Crystal, Method, Remark, Work of adhesion (capped at twice the metal surface energy) [J/m2]
interface between Zn(0001) and Mo-terminated Mo2B(001) (CuAl2 structure), ML-r2SCAN+rVV10, this method failed a lab check, 1.15
RuAl(110) on MoO2(010) (tugarinovite structure), ML-r2SCAN+rVV10, this method failed a lab check, 2.10
interface between Tl(0001) and Hf-terminated SrHfO3(101) (orthorhombic perovskite structure), ML-r2SCAN+rVV10, this method failed a lab check, 0.67
interface between Ti(0001) and SrO(001) (rock salt structure), ML-r2SCAN+rVV10, this method failed a lab check, 1.36
interface between Tl(0001) and Y2SiO5(−111) (X2 oxyorthosilicate structure), ML-r2SCAN+rVV10, this method failed a lab check, 0.58
interface between Os(0001) and LaB6(111) (calcium hexaboride structure), ML-r2SCAN+rVV10, this method failed a lab check, 2.88
interface between Rh(111) and CaTiO3(100) (orthorhombic perovskite structure), ML-r2SCAN+rVV10, this method failed a lab check, 1.24
interface between K(110) and S-terminated Ti2SC(0001) (211 MAX structure), ML-r2SCAN+rVV10, this method failed a lab check, 0.276
interface between Ce(001) and SnO2(110) (rutile structure), ML-r2SCAN+rVV10, this method failed a lab check, 2.80
Pb(001) on Si2N2O(010) (sinoite structure), ML-r2SCAN+rVV10, this method failed a lab check, 0.76
Ce(001) on Pb-ended PbTiO3(100) (tetragonal perovskite structure), ML-r2SCAN+rVV10, this method failed a lab check, 1.31
interface between Al(001) and Sb2O3(100) (valentinite structure), ML-r2SCAN+rVV10, this method failed a lab check, 0.379
interface between Al(001) and LiNbO3(11−20) (lithium niobate structure), ML-r2SCAN+rVV10, this method failed a lab check, 1.22
interface between TiAl(101) and SiO2(110) (rutile structure), ML-r2SCAN+rVV10, this method failed a lab check, 1.47
interface between TiN(001) and IrO2(100) (rutile structure), ML-r2SCAN+rVV10, this method failed a lab check, 3.17
interface between Os(0001) and Li2O(111) (antifluorite structure), ML-r2SCAN+rVV10, this method failed a lab check, 0.70
interface between Ir(111) and LiCl(001) (rock salt structure), ML-r2SCAN+rVV10, this method failed a lab check, 0.478
interface between TiAl(101) and SrSnO3(001) (orthorhombic perovskite structure), ML-r2SCAN+rVV10, this method failed a lab check, 3.00
V(110) on LaAlO3(11−20) (rhombohedral perovskite structure), ML-r2SCAN+rVV10, this method failed a lab check, 2.43
interface between NiAl(110) and TiO2(100) (rutile structure), ML-r2SCAN+rVV10, this method failed a lab check, 0.83
Bi(0001) on MoSi2(001) (molybdenum disilicide structure), ML-r2SCAN+rVV10, this method failed a lab check, 0.61
interface between Pt(111) and HfN(001) (rock salt structure), ML-r2SCAN+rVV10, this method failed a lab check, 4.23
interface between Mo(110) and C(110) (diamond structure), ML-r2SCAN+rVV10, this method failed a lab check, 5.6
interface between CuAu(101) and LaScO3(100) (orthorhombic perovskite structure), ML-r2SCAN+rVV10, this method failed a lab check, 1.10